Estimates from a network trained on simulations for real and hypothetical materials

compound	functional	remark	hole barrier from the first layer into the second layer [eV]
In0.25Al0.1875Ga0.5625As/In0.25Al0.125Ga0.625As heterostructure, (001) orientation, at the in-plane lattice constant of GaAs	ML-HSE06+SOC	this method failed a lab check	-0.04
Zn0.4375Mg0.5625S0.5625Se0.4375/Zn0.6875Mg0.3125S0.125Se0.875 heterostructure, (001) orientation, at the in-plane lattice constant of In0.75Al0.25As	ML-HSE06+SOC	this method failed a lab check	-0.41
In0.625Al0.1875Ga0.1875As/InAlAs (81.25% In) heterostructure, (001) orientation, at the in-plane lattice constant of AlP0.25Sb0.75	ML-HSE06+SOC	this method failed a lab check	0.02
SiGe (12.5% Ge)/SiGe (37.5% Ge) heterostructure, (001) orientation, at the in-plane lattice constant of Si0.5Ge0.5	ML-HSE06+SOC	this method failed a lab check	-0.12